# Properties predicted by machine learning

compound  space group  case  method  remark  result
MgWO4  Pnma  -  ML-r²SCAN  -  estimated band gap 4.9 eV
P6₃/mmc BN (0001) on top of R3m BaTiO₃ (112̄0)  -  -  ML-r2SCAN+rVV10  this method failed a lab check  work of separation W_sep 0.4 J/m²
NdCu2Sn2  C2/m  -  ML-r2SCAN+rVV10  -  G-modulus 44 GPa
La3Rh2B2N3  I4/mmm  (001) surface  ML-r²SCAN  -  vacuum work function 1.7 eV